Estimates only: a machine-learned model predicted what each named method would give, and no value below is a calculation or measurement. Some random noise has been added.

For the binding energy (positive if they attract) (between neutral defects) for Ca$_{\mathrm{Si}}$-Pd$_{\mathrm{Ge}}$ in zinc-blende SiGe (#216, modeled as an ordered alloy), the ML-HSE06 hybrid DFT value is 1.7 eV.
For Mo3Si on Si(110) with P on the Si sublattice at the interface (remark: an idealized interface), we find the ML-r2SCAN meta-GGA bulk-to-interface transfer energy (dopant energy at the best interface site minus that in the semiconductor) to be -0.7 eV.
According to ML-r2SCAN meta-GGA, the relaxed separation energy per unit area for W(110)/S-ended Ti2SC(0001) with 5.7 H atoms per square nanometre between film and substrate (remark: not checked against measurements) equals about 1.4 J m-2.
In the case of the Mo (bcc)/Si(001) heterointerface hosting the Ti interstitial (remark: an idealized interface), the interfacial segregation energy (energy at the preferred interface site, taking the semiconductor interior as zero) from ML-r2SCAN meta-GGA is about -1.8 eV.
Based on ML-HSE06 hybrid DFT, the E_bind for neutral pair from neutral constituents (positive = bound) for a nearest-neighbor Cd_{Si}–Na_{Si} pair in elemental silicon is estimated at about 1.52 eV.
